## CsTl₂AlCl₆ in R3̄
ML-r2SCAN+rVV10 shifted to the HSE06 gap results
refractive index at 589 nm: 1.85